Surrogate-model predictions

Crystal, Method, Remark, Ideal work of separation [J/m2]
Pnma HfSi(110)/P6_3/mmc NbSe2(0001) junction, surrogate r2SCAN+rVV10, -, 1.27
Pm-3m PbTiO3(110) on Pnma MoO3(100), surrogate r2SCAN+rVV10, -, 0.53
R-3c PrAlO3(01-12)/Fm-3m SrO(100) junction, surrogate r2SCAN+rVV10, -, 1.32
Cmcm HfTe5(010)/I4/m Ti4O5(101) junction, surrogate r2SCAN+rVV10, -, 1.78
Cu(111) on a Ti2N(110) substrate, surrogate r2SCAN+rVV10, "this method has passed no lab check, and failed one on pairs that react", 3.04
Pnma Ni2Si(001)/I-43d Sc4C3(110) junction, surrogate r2SCAN+rVV10, this method failed a lab check: work of separation, 3.45
P-6m2 NbN(10-10)/I4/m Nb5Te4(110) junction, surrogate r2SCAN+rVV10, -, 0.88
P6/mmm AlB2(0001)/Pnma CoB(001) junction, surrogate r2SCAN+rVV10, -, 4.5
Cd(0001) on a WB(112) substrate, surrogate r2SCAN+rVV10, "this method has passed no lab check, and failed one on pairs that react", 1.74
R-3m Ti5Al2C3(0001)/Fm-3m HoS(100) junction, surrogate r2SCAN+rVV10, -, 2.28
Pnma Ca2Si(100)/Fd-3m C(111) junction, surrogate r2SCAN+rVV10, -, 1.75
Fm-3m ZrC(100)/Pnma CaSnO3(100) junction, surrogate r2SCAN+rVV10, this method failed a lab check: work of separation, 1.75